Estimates, from a fitted model

Columns: ML-estimated linear thermal expansion coefficient [10⁻⁶ K⁻¹]; ML-estimated melting point [kelvins]; ML-estimated bulk modulus [GPa]; ML-estimated thermal conductivity [W/(m K)]
ZnZrF6: 21.5 1024 13.5 2.67
Li₂B₂: 18.2 1429 67 26.8
LaPd₂Sn: 15.0 1526 90 9.3
Ca6TbFe3H21: 15.5 1302 58 2.95
SrCdAsF: 17.6 1426 58 2.03
SmYb(WO₄)₂: 7.0 2040 149 3.52
K₄La₃TmTe₂O₁₄: 13.2 1840 94 1.46
LaHO₂: 12.0 1530 78 4.01
YZr₃N₅ (P2₁2₁2₁, orthorhombic): 8.0 2473 190 4.73
Ta₀.₀₅Nb₀.₉₅FeSb: 8.2 1842 159 11.5
Be₂ZnAs₂: 12.5 1521 76 7.2
Ti₀.₀₁Ta₀.₉₉B₁.₉₂: 6.7 3389 335 73
GaSb₀.₇As₀.₃: 6.6 1059 62 11.2
Co₆Ta₇: 8.4 1992 241 8.9
Co₀.₈₃₁₇Si₁.₀₄₄B₀.₀₇₂₃Pt₀.₀₄₈: 10.2 1523 202 9.1
SiAu₂: 14.8 990 132 26.5
Lu4Zn5Ge5.4Pb0.6: 15.4 1317 83 13.6
Ga₂Si₂O₇: 4.1 1694 145 7.9
TiRu₃O₈: 6.5 1701 248 11.9
RbTiTaO₅ (Pna2₁, orthorhombic): 7.7 1685 100 1.62
Mn₂PHO₅: 10.1 1310 85 2.60
Mo₀.₉₉W₀.₀₁: 5.1 2865 267 157
LaTiAlV: 9.8 1396 75 3.71
KFe(SiO₃)₂: 10.3 1436 70 4.36
AsHSe3: 23.2 482 14.8 1.40
Pr₂TiO₅: 8.6 2288 125 2.76
GeSe₀.₉₅S₀.₀₅: 14.2 855 36.1 1.54
Ca₀.₀₁Mn₀.₉₇Mg₀.₀₂Si₀.₉₂C₀.₀₈O₃: 9.6 1456 109 2.53
Fe₀.₅Co₁.₅As: 13.2 1207 155 4.26
NCoGe: 9.9 1162 168 10.9
Rh₀.₁Pt₀.₉: 9.1 1879 271 52
Zn₁.₀₆Cu₀.₉₄: 19.8 1078 116 189